All results below come from a machine-learned surrogate that estimates what the named method would give; none is a calculation or measurement. Some random noise has been added.

Question: For the Sb(0001)-on-AlN(11-20) (wurtzite type) interface carrying B at a coverage of 2.14 ML (remark: this method failed its lab check), what is the relaxed interfacial work of separation in estimated r2SCAN+rVV10? Answer: 0.5 J/m^2.
This section concerns Pb(001) bonded to LaB₆(111) (calcium hexaboride type) with F at a coverage of 1.25 ML in between (remark: this method has passed no lab check, and failed one on pairs that react), whose separation energy per unit area (after relaxation, impurity kept on the side that minimizes the energy) in estimated r2SCAN+rVV10 is about 0.6 J/m^2.
System: the Pt-Ti pair (Pt_i–Ti_In) in InGaZnO4 (P2/m, ordered alloy phase); functional: estimated HSE06; binding energy (positive if they attract) (between neutral defects): 0.68 eV.
Here the relaxed work of adhesion for the Pd(111)/VB(111) (CrB type) interface with C at a coverage of 3/4 ML (remark: not checked against measurements) is given by estimated r²SCAN as 2.0 J/m^2.
For the interfacial work of separation (both surfaces relaxed, impurity retained by the one that binds it more strongly) for Mo(110) in contact with Ti-terminated TiB₂(0001) (aluminium diboride type) across an interface containing 0.83 ML of C (remark: not checked against measurements), the estimated r²SCAN value is 6.7 J/m^2.
Evaluating the dopant segregation energy (positive if the dopant prefers the semiconductor interior to every interface site) for substitutional Ge on the Si site placed at the Ag-on-Si(110) interface (remark: an idealized interface) with estimated r²SCAN gives -0.2 eV.
Estimated total cluster binding energy for a vacancy decorated with one C and two B on adjacent substitutional sites in diamond-cubic Ge (Fd-3m, No. 227) (remark: all defects neutral) (estimated HSE06): about 0.39 eV.
Note on one Se atom in place of a host Si atom in the interfacial region of YGa₂/Si(001) (remark: an idealized interface): interface segregation energy (lowest-energy interface site minus semiconductor bulk site) with estimated r²SCAN is -3.27 eV.
